CsSc3Hf2N6 [P-3m1]; ML-DFT-r2SCAN; hole mass: 0.66 m_e
Co2Mn2O7 [P2/c]; ML-DFT-r2SCAN; hole mass: 6.2 m_e
Y2Te2S [Pmmn]; ML-r²SCAN+rVV10; hole mass: 0.48 m_e
MgCa2MnBr8 [P2/m]; ML-r²SCAN+U+rVV10; hole mass: 3.14 m_e
NaRb2GaO3 [C2/m]; ML-DFT-r2SCAN; hole mass: 10.8 m_e
Nb2SiTe4 [P21/c]; ML-r²SCAN+rVV10; hole mass: 0.72 m_e
Sr2NbN3 [Cmce]; ML-DFT-r2SCAN; hole mass: 1.77 m_e
As12H16Cl2N2Si [P-1]; ML-r²SCAN+rVV10; hole mass: 3.7 m_e
CaYCuSe2S [Cmcm]; ML-DFT-r2SCAN; hole mass: 1.01 m_e
CdSn2I6 [R-3]; ML-r²SCAN+rVV10; hole mass: 1.47 m_e
Hf3SiGeTeSe5O4 [P-4]; ML-DFT-r2SCAN; hole mass: 0.88 m_e
C10H20Cl2N4Cu [P21/c]; ML-r²SCAN+rVV10; hole mass: 17.1 m_e